{"compound": "Sc3WMo2C6", "space_group": "#8", "method": "ML-r2SCAN meta-GGA", "estimated bandgap energy [eV]": 0.00}
{"compound": "RbNpTeS", "space_group": "#160", "method": "ML-r²SCAN+rVV10", "estimated bandgap energy [eV]": 0.81}